Within ML-DFT (r2SCAN), triclinic TiMgF6 (#2) is found to have a shear modulus of 26 GPa.